Surrogate-model predictions for possibly hypothetical materials

We ran ML-r²SCAN on HfSi₂(101̄3) surface (P6₂22) and found that its work function is 4.16 eV.

When SrCa₃Fe₂CuI₂O₇ (P1̄) is calculated with ML-r2SCAN+U, the electron effective mass is 10.2 m_0.